Estimates for ideal, clean interfaces

formula	theory	work per unit area to separate the interface into two free surfaces [J/m^2]
L12 Ni₃Si(111)/L12 HfIr₃(111)	surrogate r2SCAN+rVV10	4.62
cubic BaSnO₃(110)/half-Heusler NbFeSb(100)	surrogate r2SCAN+rVV10	2.42